Surrogate-model predictions

Q: What does ML-estimated HSE06 give for the B_C-H_i complex in diamond (remark: shallow levels aren't counted)?
A: The transition level above valence band (-1/-2) is 5.05 eV.

Task: estimate the estimated HSE06 result for a single Sn atom replacing Y directly beside Na at an interstitial site in bixbyite Y2O3 (remark: shallow levels aren't counted).
Answer: -1/-2 level relative to the VBM 5.19 eV

Task: estimate the ML-predicted HSE06 result for the 1NN complex of substitutional Li on the Hf site with the Mg_Hf substitutional defect in baddeleyite-type HfO2.
Answer: binding energy of the -3 complex 0.41 eV

Q: What does estimated HSE06 give for the Ba_Al-V_N complex in wurtzite AlN (P63mc)?
A: The energy gain upon Ba_Al(-1) + v_N(+1) → Ba_Al–v_N(0) is 2.63 eV.

Task: estimate the estimated r2SCAN result for the +3 state of interstitial Sc atoms in GaN (P63mc) (wurtzite).
Answer: energy barrier for diffusion (excluding formation) 1.52 eV

Task: estimate the ML-HSE06 hybrid DFT result for tungsten substituting for silicon complexed with a vanadium interstitial defect in 4H-SiC (remark: shallow levels aren't counted).
Answer: transition level (3+/4+) above E_v 0.04 eV

Q: What does ML-HSE06 give for gallium in place of one oxygen atom next to sulfur substituting for oxygen in HfZrO4 (Pc) (an ordered alloy)?
A: The charge-conserving binding energy for Ga_O(-3) + S_O(0) → Ga_O–S_O(-3) is 0.66 eV.

Task: estimate the ML-HSE06 result for Co at an interstitial site as a nearest neighbour of the Mn_i defect in diamond cubic Si (remark: shallow levels aren't counted).
Answer: transition level above valence band (+1/0) 0.81 eV

Task: estimate the surrogate HSE06 result for a nearest-neighbor pair of an extra, interstitial Mn atom and substitutional P on the Zn sublattice in InGaZnO4 (P2/m) (an ordered alloy) (remark: shallow levels aren't counted).
Answer: location of ε(+6/+5) above the valence band edge 0.46 eV

Task: estimate the estimated HSE06 result for the Ag_Ce-C_Ce pair in ceria (CeO2) (Fm-3m) (remark: shallow levels aren't counted).
Answer: transition level for -1/-2 relative to the VBM 1.45 eV

Task: estimate the surrogate HSE06 result for the first-neighbour pair formed by the O monovacancy and a single F atom replacing O in cuprite Cu2O.
Answer: charge-conserving binding energy for F_O(-1) + v_O(0) → F_O–v_O(-1) -0.05 eV

Task: estimate the ML-predicted HSE06 result for Br on interstitial sites, q = +3 in θ-Al2O3.
Answer: kinetic barrier to long-range diffusion 1.1 eV

Q: What does ML-estimated HSE06 give for arsenic on the gallium site next to an extra, interstitial potassium atom in β-Ga2O3?
A: The binding energy associated with As_Ga(0) + K_i(+1) → As_Ga–K_i(+1) is 0.21 eV.

Task: estimate the surrogate HSE06 result for Al on Si's site next to interstitial Li in α-quartz SiO2 (remark: shallow levels aren't counted).
Answer: position of the 0/-2 level above the VBM 7.54 eV

Q: What does ML-predicted HSE06 give for the Re_Si substitutional defect directly beside a vacancy on the Hf sublattice in zircon-type HfSiO4 (remark: shallow levels aren't counted)?
A: The ε(+3/+2) − E_V is 0.55 eV.

Task: estimate the ML-predicted HSE06 result for Si on In's site next to interstitial F in CuAu-I ordered InGaAs2 (P-4m2) (an ordered alloy).
Answer: neutral-state association energy 1.03 eV